Surrogate-model predictions

Compound; Method; Remark; Work of separation [J/m²]
film of orthorhombic LaRh(010) on tetragonal BaCu₂O₂(001); estimated r2SCAN+rVV10; this method failed a lab check: work of separation; 2.17
film of rhombohedral B(112̄0) on TiO₂(100) [P4₂/mnm]; estimated r2SCAN+rVV10; -; 1.48
P42/mnm V8N(110) on P63/mmc Hf3Al3C5(0001); estimated r2SCAN+rVV10; -; 3.45
P4/mmm PdHg(110) on P-6m2 GaSe(0001); estimated r2SCAN+rVV10; this method failed a lab check: work of separation; 0.45
film of hexagonal MoC(101̄0) on orthorhombic YAlO₃(001); estimated r2SCAN+rVV10; this method failed a lab check: work of separation; 1.4
film of cubic LaPt₂(110) on rhombohedral ZnSnF₆(011̄2); estimated r2SCAN+rVV10; this method failed a lab check: work of separation; 2.81
Ibam V6Si5(011) on R-3c Ga2O3(10-11); estimated r2SCAN+rVV10; this method failed a lab check: work of separation; 2.33
P6/mmm ThIr5(11-21) on P6/mmm MgB2(0001); estimated r2SCAN+rVV10; -; 4.92
I41/amd Mg2NF(100) on P212121 GeF2(100); estimated r2SCAN+rVV10; -; 1.25
film of rock-salt TbTe(100) on tetragonal PbTiO₃(210); estimated r2SCAN+rVV10; this method failed a lab check: work of separation; 1.68
P63/mmc MnBi(10-10) on Pnma PdGe(011); estimated r2SCAN+rVV10; -; 1.56
film of hexagonal Sr(0001) on cubic FeCo(110); estimated r2SCAN+rVV10; -; 2.32